Surrogate-model predictions

| compound | symmetry | system | method | remark | result |
|---|---|---|---|---|---|
| quartz-type GeO2 | - | S_O-Sc_Ge pair | surrogate HSE06 | shallow levels aren't counted | transition level for +4/+3 relative to the VBM 0.53 eV |
| polar orthorhombic HfO2 | - | La on Hf's site next to Lu on Hf's site | ML-predicted HSE06 | shallow levels aren't counted | +1/0 level relative to the VBM 0.65 eV |
| 2H-MoS2 | P63/mmc | complex of one Li atom in an interstitial position and C occupying one S site at nearest-neighbour separation | ML-HSE06 | shallow levels aren't counted | ε(+1/0) referenced to the valence band edge 0.17 eV |
| 4H-SiC | - | Ti on the Si sublattice and substitutional F on the Si site on neighbouring sites | ML-predicted HSE06 | shallow levels aren't counted | 0/-1 level relative to the VBM 2.05 eV |
| rutile TiO2 | - | Ga substituting for O beside an Ag_Ti substitution | ML-HSE06 | shallow levels aren't counted | transition level for +2/0 relative to the VBM 1.94 eV |
| beta-Ga2O3 | C2/m | Ti on the Ga sublattice as a nearest neighbour of the N_i defect | estimated HSE06 | shallow levels aren't counted | (+2/+1) level measured from the valence band maximum 1.86 eV |
| zinc-blende GaP | - | nearest-neighbor pair of a V_Ga vacancy and Cu substituting for Ga | estimated HSE06 | shallow levels aren't counted | location of ε(0/-1) above the valence band edge 0.46 eV |
| m-ZrO2 | - | Ge replacing a Zr atom next to Li in place of one Zr atom | estimated HSE06 | shallow levels aren't counted | ε(0/-1) − E_V 1.06 eV |
| wurtzite GaN | P63mc | Al_Ga-Nb_Ga pair | ML-estimated HSE06 | shallow levels aren't counted | energy of the +2/+1 transition above the valence band top 2.08 eV |
| HfZrO4 | Pc | In replacing a Hf atom next to an extra, interstitial Cu atom, an ordered alloy | ML-estimated HSE06 | shallow levels aren't counted | transition level above valence band (-2/-3) 5.43 eV |
| α-Al2O3 | - | C substituting for O next to Li replacing an Al atom | ML-HSE06 | shallow levels aren't counted | energy of the +3/+2 transition above the valence band top 1.98 eV |
| cubic Y2O3 | Ia-3 | C on Y's site next to Se on O's site | ML-predicted HSE06 | shallow levels aren't counted | ε(-4/-5) above the valence band maximum 5.61 eV |